Approximate values from a learned model for materials that may not exist (not first-principles results)

Calculations on NaBa2Cu3O6 (space group Fmmm) with ML-r²SCAN yield a formation energy of -1.60 eV/atom.

With an ML model of a dielectric-dependent hybrid+SOC, we obtain for K0.5Ag0.5NbO3/K0.5Ag0.5Ta0.75Sb0.25O3 on KNbO3(001) (remark: this method failed a lab check) a hole barrier from K0.5Ag0.5NbO3 into K0.5Ag0.5Ta0.75Sb0.25O3 of 0.40 eV.

With ML-r²SCAN with HSE06 band edges, we obtain for Sr on Zn's site in Sr2CdZnS4 (space group I-42m) (in the growth that favours it most) (remark: further charges may be stable) a defect formation energy E^f for a mid-gap Fermi level of 1.53 eV.

Calculations on Cr2SnPb2W4O24 (space group #62) with ML-HSE06 yield an ε_inf of 3.84.

Calculations on LuSi deposited on AlN(10-10) with ML-r²SCAN yield an interfacial energy of 1.85 J/m^2.

With ML-HSE06, we obtain for MgTeO4·H2O (space group #14) a predicted band gap Eg of 4.35 eV.

With ML-r²SCAN, we obtain for MgKN2 (space group #194) an incompressibility of 56 GPa.

With ML-r²SCAN+U+rVV10 and HSE06, we obtain for Cs2KMn3Br9 (space group #5) a low-frequency dielectric constant of 8.0.

Calculations on cubic NiAl(110) on cubic Li2AgSb(110) with ML-r²SCAN+rVV10 (remark: this method failed a lab check) yield a separation work of 1.56 J/m^2.

Calculations on HfU4Ta8Ti3C16 (space group #160) with ML-r²SCAN yield a modulus of rigidity of 176 GPa.

With ML-r²SCAN+rVV10, we obtain for Pt(100)/ML PdSe2 a rigid work of separation of 2.27 J/m^2.

Calculations on the (001) surface of MgVSiO4 (space group P4122) (from the bulk band edges) with ML-HSE06 yield an E_vac − E_VBM of 4.56 eV.

Calculations on a Mg-on-S antisite defect (Mg_{S}) in MgZn26S27 (space group #216) with ML-DD-RSH-CAM (remark: further charges may be stable) yield a (+1/0) charge transition level above the VBM of 2.85 eV.

Calculations on the (100) surface of Sc17S15 (space group Pm-3m) with ML-RPBE yield a RPBE adsorption energy of C of 1.01 eV.

Calculations on cubic PrHg(110) on orthorhombic BiGaO3(010) with ML-r²SCAN+rVV10 (remark: this method failed a lab check) yield a separation work of 2.07 J/m^2.

Calculations on Ca2Ir2Si(310) surface (space group #15) with ML-RPBE yield a RPBE adsorption energy of O of -1.25 eV.

With ML-r²SCAN, we obtain for SrCaHoInTe4 (space group #10) an incompressibility of 36.3 GPa.

Calculations on Hf2Au deposited on 4H-SiC(0001) with ML-r²SCAN with HSE06 band edges (remark: this method failed a lab check) yield an electron injection barrier of 1.21 eV.

Calculations on Mg3Ga3Hg2Bi3Te13 (space group Imm2) with ML-r²SCAN+rVV10 yield a predicted band gap Eg of 0.53 eV.

With ML-r²SCAN+rVV10 with HSE06 band edges, we obtain for a film of cubic Ag(100) on Hg3NF3(100) (Pm-3m) (remark: this method failed a lab check) an electron injection barrier of -0.07 eV.

Calculations on Na4P2Pb3SeO16 (space group #23) with ML-HSE06 yield a predicted band gap Eg of 4.10 eV.

With ML-r²SCAN+rVV10 with HSE06 band edges, we obtain for a film of cubic TaIr3(100) on cubic BaZrO3(100) (remark: this method failed a lab check) an electron injection barrier of 1.12 eV.

Calculations on Ca7HfTi6O21 (space group #146) with ML-r²SCAN yield an ε_inf of 5.03.

With ML-r²SCAN+D4, we obtain for Sc2Si4O11 (space group #70) a formation energy of -3.27 eV/atom.

Calculations on Fm-3m Al(100) on Pnma YCuS2(100) with ML-r²SCAN+rVV10 with HSE06 band edges (remark: this method failed a lab check) yield an electron injection barrier of 0.74 eV.

With ML-r²SCAN, we obtain for N in Au at 750 K a segregation free energy at grain boundaries (ΔF_seg) of -0.31 eV.

With ML-HSE06, we obtain for MgGe4Se5(0001) surface (space group #166) (from the bulk band edges) an E_vac − E_VBM of 4.41 eV.

With ML-r²SCAN with hybrid band edges, we obtain for the amorphous DyInO3/GaN insulator-semiconductor interface (remark: a learned potential made the glass; this method failed a lab check; 4f levels left out) an electron barrier from GaN into DyInO3 of -0.52 eV.

With ML-r²SCAN, we obtain for the (10-11) surface of BeAlBO4 (space group R-3) an E_vac − E_VBM of 7.02 eV.

With ML-r²SCAN, we obtain for TmCu3Mn4O12(310) surface (space group #204) a surface energy per unit area of 1.49 J/m^2.

With ML-HSE06+SOC, we obtain for In0.5Al0.5As/GaAs0.25Sb0.75 on InP(001) (remark: this method failed a lab check) a hole barrier from In0.5Al0.5As into GaAs0.25Sb0.75 of -0.93 eV.

With ML-r²SCAN, we obtain for Mg2Co2Cu (space group #71) an incompressibility of 94 GPa.